Output of a DFT surrogate for known or invented materials

We ran ML-r²SCAN with HSE06's shift on amorphous 23.7Al2O3–35.9HfO2–35.9ZrO2–4.5Ta2O5 (mol%) (remark: a learned potential made the glass; this method failed a lab check) and found that its estimated Tauc-plot optical bandgap is 5.20 eV. We ran ML-r²SCAN with HSE06's shift on amorphous Si58Sn26N16 oxide (remark: a learned potential made the glass; this method failed a lab check) and found that its estimated Tauc-plot optical bandgap is 4.29 eV. When amorphous 51.8SiO2–20.5Al2O3–27.7HfO2 (mol%) is calculated with ML-r²SCAN with HSE06's shift (remark: a learned potential made the glass; this method failed a lab check), the estimated Tauc-plot optical bandgap is 6.14 eV. When amorphous 52.7Al2O3–18.3SiO2–18.3WO3–10.7BaO (mol%) is calculated with ML-r²SCAN with HSE06's shift (remark: a learned potential made the glass; this method failed a lab check), the estimated Tauc-plot optical bandgap is 4.58 eV.